Calculated results with some random noise added

approximate r2SCAN predicts that Au in interstitial configuration with charge +1 in LiTaO3 (rhombohedral) (remark: The r2SCAN search in 80 sites also met a path whose top is at only about 1.3 eV) has a migration barrier (within the (0 0 1) plane) of 1.89 eV.

approximate HSE06 predicts that a nearest-neighbor pair of a vacant gallium site and a fluorine atom occupying a nitrogen site in wurtzite GaN in P63mc has a pair binding energy at total charge 0 of 3.74 eV.

approximate HSE06 gives the In_Si-N_Si complex in silicon a fixed-charge binding energy (q = 0) of 2.14 eV.

approximate HSE06 gives a complex of C substituting for Si and Hf in place of one Si atom in β-Si3N4 a thermodynamic -2/-3 level above the valence band of 4.32 eV.